At the ML-HSE06 level, non-crystalline Si₁₄.₁Al₁₁.₉Sc₁₁.₂O₆₂.₈ (remark: a learned potential made the glass) shows a predicted band gap (tail states included) of 5.55 eV. At the ML-r2SCAN level, non-crystalline Al₂₇.₇Si₈.₂Sr₃.₁O₆₁ (remark: a learned potential made the glass) shows a predicted band gap (tail states included) of 4.25 eV. According to ML-HSE06, non-crystalline Si₁₉.₂Ti₁₂.₁Y₂.₄O₆₆.₃ (remark: a learned potential made the glass) has a predicted band gap (tail states included) of 4.58 eV. At the ML-HSE06 level, non-crystalline Si₃₅.₈Al₁.₅O₄₀.₈N₂₂ (remark: a learned potential made the glass) shows a predicted band gap (tail states included) of 4.69 eV. According to ML-HSE06, amorphous Sr61Se31Sc8 oxynitride with 30% N (remark: a learned potential made the glass) has a predicted band gap (tail states included) of 3.27 eV. At the ML-HSE06 level, amorphous Si89Ti11 oxide (remark: a learned potential made the glass) shows a predicted band gap (tail states included) of 5.42 eV. At the ML-HSE06 level, non-crystalline Si₂₉.₅Ti₆O₅₀.₉N₁₃.₅ (remark: a learned potential made the glass) shows a predicted band gap (tail states included) of 3.28 eV. According to ML-HSE06, non-crystalline germanium-silicon-arsenic-selenium-sulfur (14 at.% Ge, 5 at.% Si, 36 at.% As, 14 at.% Se and 31 at.% S) (remark: a learned potential made the glass) has a predicted bandgap energy with band tails omitted of 2.25 eV. At the ML-r2SCAN level, non-crystalline Ti₁₄.₈Sr₁₁.₁Si₁₁.₁O₆₃ (remark: a learned potential made the glass) shows a predicted band gap (tail states included) of 3.34 eV. At the ML-r²SCAN+D3 level, amorphous Ge19As26Te40Se15 (remark: a learned potential made the glass) shows a predicted bandgap energy with band tails omitted of 1.13 eV. At the ML-r2SCAN level, amorphous Sr44Ti37Si11Sc8 oxide (remark: a learned potential made the glass) shows a predicted band gap (tail states included) of 3.58 eV. According to ML-r2SCAN, amorphous Y57Sr26Ta17 oxide (remark: a learned potential made the glass) has a predicted band gap (tail states included) of 3.92 eV. At the ML-HSE06 level, non-crystalline Si₁₉La₁₃.₂Al₆.₆O₄₈.₄N₁₂.₉ (remark: a learned potential made the glass) shows a predicted band gap (tail states included) of 4.47 eV. At the ML-r²SCAN+D3 level, amorphous Sb23Ge15As4Se58 (remark: a learned potential made the glass) shows a predicted bandgap energy with band tails omitted of 1.59 eV. At the ML-r²SCAN+D3 level, amorphous Ge38As4Se49S9 (remark: a learned potential made the glass) shows a predicted bandgap energy with band tails omitted of 1.62 eV. At the ML-r2SCAN level, non-crystalline Sc₁₈.₅Y₁₈.₁Ti₂.₈O₆₀.₆ (remark: a learned potential made the glass) shows a predicted band gap (tail states included) of 3.62 eV. According to ML-HSE06, amorphous Al55La42Si3 oxide (remark: a learned potential made the glass) has a predicted band gap (tail states included) of 5.22 eV. According to ML-r2SCAN, amorphous Ge64Sr20Ta16 oxynitride with 5% N (remark: a learned potential made the glass) has a predicted band gap (tail states included) of 3.42 eV. According to ML-HSE06, non-crystalline Si₂₁.₉Y₁₂Ti₁.₄O₆₄.₇ (remark: a learned potential made the glass) has a predicted band gap (tail states included) of 5.04 eV. According to ML-HSE06, amorphous Ti51Ta42Y7 oxynitride with 22% N (remark: a learned potential made the glass) has a predicted band gap (tail states included) of 3.21 eV. According to ML-HSE06, non-crystalline gallium-tantalum-tellurium-sulfur (8 at.% Ga, 4 at.% Ta, 6 at.% Te and 82 at.% S) (remark: a learned potential made the glass) has a predicted bandgap energy with band tails omitted of 2.10 eV. At the ML-HSE06 level, amorphous Ge13Si8Ga7Se72 (remark: a learned potential made the glass) shows a predicted bandgap energy with band tails omitted of 2.30 eV. At the ML-r2SCAN level, amorphous Ta57Si43 oxide (remark: a learned potential made the glass) shows a predicted band gap (tail states included) of 3.91 eV. At the ML-HSE06 level, non-crystalline germanium-arsenic-tellurium-selenium (14 at.% Ge, 42 at.% As, 36 at.% Te and 8 at.% Se) (remark: a learned potential made the glass) shows a predicted bandgap energy with band tails omitted of 1.50 eV. According to ML-HSE06, non-crystalline Si₂₅.₉Ta₅.₈Y₄.₃O₄₆.₇N₁₇.₃ (remark: a learned potential made the glass) has a predicted band gap (tail states included) of 3.78 eV. According to ML-HSE06, non-crystalline Si₂₇.₆Al₆.₉O₆₅.₅ (remark: a learned potential made the glass) has a predicted band gap (tail states included) of 6.10 eV. According to ML-r²SCAN+D3, non-crystalline germanium-silicon-antimony-selenium-sulfur (6 at.% Ge, 9 at.% Si, 28 at.% Sb, 5 at.% Se and 52 at.% S) (remark: a learned potential made the glass) has a predicted bandgap energy with band tails omitted of 1.93 eV. At the ML-HSE06 level, non-crystalline Si₂₁.₈Sc₈.₁Al₃.₉Ta₁.₄O₆₄.₉ (remark: a learned potential made the glass) shows a predicted band gap (tail states included) of 5.57 eV. At the ML-r²SCAN+D3 level, non-crystalline silicon-arsenic-tellurium (26 at.% Si, 34 at.% As and 40 at.% Te) (remark: a learned potential made the glass) shows a predicted bandgap energy with band tails omitted of 1.27 eV. At the ML-HSE06 level, amorphous Sc72Al28 oxide (remark: a learned potential made the glass) shows a predicted band gap (tail states included) of 5.14 eV. According to ML-r²SCAN+D3, non-crystalline germanium-selenium-sulfur (24 at.% Ge, 24 at.% Se and 52 at.% S) (remark: a learned potential made the glass) has a predicted bandgap energy with band tails omitted of 2.19 eV. At the ML-r²SCAN+D3 level, non-crystalline antimony-tellurium-selenium-sulfur (25 at.% Sb, 12 at.% Te, 24 at.% Se and 39 at.% S) (remark: a learned potential made the glass) shows a predicted bandgap energy with band tails omitted of 1.15 eV.